Machine-learning estimates, not calculations

We ran estimated DFT-HSE06 on Ag on Si's site next to Y on Si's site in alpha-quartz SiO2 in P3221 and found that its pair binding energy (Ag_Si⁻ + Y_Si⁰ ⇌ (Ag_Si-Y_Si)⁻, positive if bound) is 1.76 eV. When an As–F defect pair (As_Ti–Fᵢ) in rutile TiO₂ is calculated with estimated DFT-HSE06 (remark: shallow levels aren't counted), the (0/+) CTL above the VBM is 0.64 eV. When migration of the F interstitial in ordered zincblende In₀.₅Ga₀.₅As (singly positive) is calculated with estimated DFT-r2SCAN, the migration barrier is 1.05 eV. We ran ML-estimated DFT-HSE06 on P on O's site next to interstitial K in monoclinic HfO2 in P21/c (remark: shallow levels aren't counted) and found that its (2−/0) CTL above the VBM is 5.61 eV. We ran ML-estimated DFT-HSE06 on a S–vacancy defect pair (S_As–Vac_As) in AlAs and found that its pair binding energy (Fermi level in the middle of the gap, positive if bound) is 0.18 eV. When a Mo–Li defect pair (Mo_Al–Liᵢ) in α-Al₂O₃ in No. 167 is calculated with ML-predicted DFT-HSE06 (remark: shallow levels aren't counted), the (+/2+) CTL above the VBM is 3.92 eV. We ran ML-DFT-HSE06 on a B–In defect pair (B_Mg–In_Mg) in MgO and found that its pair binding energy (B_Mg⁰ + In_Mg⁰ ⇌ (B_Mg-In_Mg)⁰, positive if bound) is 1.43 eV. When a Te–N defect pair (Te_C–Nᵢ) in 3C-SiC is calculated with ML-estimated DFT-HSE06 (remark: shallow levels aren't counted), the (2+/3+) CTL below the CBM is 2.06 eV. We ran estimated DFT-HSE06 on an Al–Ta defect pair (Al_B–Ta_B) in c-BN (remark: shallow levels aren't counted) and found that its (+/2+) CTL below the CBM is 2.6 eV. We ran ML-predicted DFT-HSE06 on Sb on Zr's site next to interstitial C in monoclinic ZrO2 in P21/c and found that its pair binding energy (Fermi level at the conduction band minimum, positive if bound) is 0.17 eV. We ran surrogate DFT-HSE06 on an O–Sn defect pair (O_F–Sn_Ca) in alpha-CaF₂ and found that its pair binding energy (O_F⁻ + Sn_Ca²⁻ ⇌ (O_F-Sn_Ca)³⁻, positive if bound) is -0.43 eV. When P on Ga's site next to interstitial Ga in β-Ga2O3 in C2/m is calculated with surrogate DFT-HSE06, the pair binding energy (P_Ga⁰ + Gaᵢ⁺ ⇌ (P_Ga-Gaᵢ)⁺, positive if bound) is 1.63 eV. We ran estimated DFT-HSE06 on a Na–Sb defect pair (Na_Hf–Sb_Si) in hafnon (HfSiO₄) and found that its pair binding energy (neutral pair from neutral constituents, positive if bound) is 5.44 eV. When migration of the N interstitial in InP (singly negative) is calculated with ML-predicted DFT-HSE06, the migration barrier is 1.71 eV. We ran surrogate DFT-HSE06 on a Cd–Cl defect pair (Cd_C–Clᵢ) in cubic diamond (C) and found that its pair binding energy (Cd_C⁻ + Clᵢ⁺ ⇌ (Cd_C-Clᵢ)⁰, positive if bound) is 3.37 eV. We ran ML-DFT-HSE06 on an O–H defect pair (O_Se–Hᵢ) in ZnSe (remark: shallow levels aren't counted) and found that its (−/+) CTL above the VBM is 1.86 eV. We ran ML-DFT-HSE06 on a Ga–O defect pair (Ga_N–Oᵢ) in beta-Si₃N₄ and found that its pair binding energy (Fermi level in the middle of the gap, positive if bound) is 2.31 eV. When a complex of a Cu interstitial defect and a vanadium interstitial defect in orthorhombic Si₂N₂O in No. 36 is calculated with estimated DFT-HSE06, the pair binding energy (Cuᵢ⁺ + vanadiumᵢ⁺ ⇌ (Cuᵢ-vanadiumᵢ)²⁺, positive if bound) is -0.16 eV. We ran ML-DFT-HSE06 on Ba on Si's site next to interstitial Ni in diamond cubic Si in Fd-3m and found that its pair binding energy (neutral pair from neutral constituents, positive if bound) is 0.89 eV. We ran ML-DFT-HSE06 on a F–La defect pair (F_O–La_Zr) in zircon (ZrSiO₄) (remark: shallow levels aren't counted) and found that its (2−/0) CTL below the CBM is 0.74 eV. We ran surrogate DFT-HSE06 on migration of the Re interstitial in CdTe (singly negative) and found that its migration barrier is 0.92 eV. We ran ML-DFT-HSE06 on C on Ge's site next to Pd on Ge's site in zinc-blende SiGe in F-43m (an ordered alloy) and found that its pair binding energy (C_Ge⁰ + Pd_Ge²⁻ ⇌ (C_Ge-Pd_Ge)²⁻, positive if bound) is 0.17 eV. When a Be–Ta defect pair (Be_Zr–Ta_Hf) in monoclinic ordered Hf₀.₅Zr₀.₅O₂ in No. 7 (alloy in an ordered configuration) is calculated with ML-predicted DFT-HSE06 (remark: shallow levels aren't counted), the (5−/3−) CTL above the VBM is 5.36 eV. We ran estimated DFT-r2SCAN on migration of the H interstitial in rutile SnO₂ (singly negative) and found that its migration barrier is 0.59 eV.